Surrogate-model predictions

| Crystal | Space group | Case | Method | Remark | Result |
|---|---|---|---|---|---|
| wurtzite AlN | P63mc | Y on the Al site next to interstitial Cl | estimated HSE06 | - | binding energy with pair and constituents neutral 0.53 eV |
| monoclinic ZrO2 | - | Re on Zr's site next to interstitial N | surrogate HSE06 | shallow levels aren't counted | -2/-3 thermodynamic level (from VBM) 5.05 eV |